Estimates, from a fitted model

# ML-estimated atomic volume [Å³]; ML-estimated formation enthalpy [eV atom⁻¹]
RhGe₀.₇₅Si₀.₂₅: 14.51 -0.64
AgAl(MoO4)2: 14.00 -2.04
CuClO₄: 12.99 -0.31
P4TiNi2O14: 11.76 -2.39
Ge₀.₉₂Ga₀.₀₈: 22.1 0.01
Ce₃Si₃Cl₂: 23.9 -1.44
Tl₂Ti₆Cu₃O₁₈: 10.83 -2.36
SrCe₂O₄: 16.26 -3.62